Neither calculated nor measured, every value below is a machine-learned model's estimate of what the named method would find. Some random noise has been added.

Here the best-site segregation energy for one Al atom in an interstitial position at the plane of contact between HfOs (relaxed from COD 1523505) and Si(110) (remark: an idealized interface) is given by ML-estimated r2SCAN as -2.2 eV.
Modelling Sn at a site normally held by Si located at the Si(110)/SrGe (relaxed from COD 2311053) boundary (remark: an idealized interface) with ML-estimated r2SCAN, one finds that the interface segregation energy (referenced to the dopant inside the semiconductor, negative if the best interface site attracts it) is about -0.63 eV.
For a single Mg atom replacing Si at the interface of Si(001) with an overlayer of Pt3Ga (remark: an idealized interface), the bulk-to-interface transfer energy (dopant energy at the best interface site minus that in the semiconductor) at the ML-estimated r2SCAN level of theory is about -3.6 eV.
The solute segregation energy (energy with the dopant at its preferred interface site less that with it in the semiconductor) that ML-estimated r2SCAN assigns to the Y2C/Si(001) interface with the Cr interstitial (remark: an idealized interface) is -2.0 eV.
